amorphous Ag19Ga6Si36S39 by ML-r2SCAN meta-GGA (remark: a learned potential made the glass) => static dielectric constant 14
amorphous Sb74Ga26 oxide by ML-r2SCAN meta-GGA (remark: a learned potential made the glass) => static dielectric constant 14
amorphous Ti89Al11 oxide by ML-r2SCAN meta-GGA (remark: a learned potential made the glass) => static dielectric constant 29
amorphous Ga14Ge8Se54S24 by ML-r2SCAN meta-GGA (remark: a learned potential made the glass) => static dielectric constant 9